amorphous La47As36Sc17 oxide by ML-r2SCAN (remark: a learned potential made the glass) → formation energy per atom -3.06 eV/atom
As–Sb–Te glass (39 at.% As, 16 at.% Sb and 45 at.% Te) by ML-r2SCAN+D3 (remark: a learned potential made the glass) → formation energy per atom 0.09 eV/atom